Machine-learning estimates, not calculations

ML-predicted HSE06 predicts that the beryllium–silicon complex (Be_i–Si_Hf) in monoclinic hafnium oxide [P21/c] has an association energy (positive if bound) for neutral defects of 2.04 eV.